Estimates for ideal, clean interfaces

ML-predicted r2SCAN+rVV10 gives P63/mmc Ti2AlN(0001) on P-31m SrSb2O6(10-12) (remark: this method failed a lab check: work of separation) a work of separation of 3.87 J/m².
ML-predicted r2SCAN+rVV10 predicts that a film of cubic HoN(100) on rhombohedral NaInS2(10-14) has a work of separation of 0.62 J/m².